MgAg(111) (Pm-3m) on top of SrSiO3(110) (Pm-3m)
functional: ML-r2SCAN+rVV10
remark: this method failed a lab check
work of separation per unit area: 1.10 J m⁻²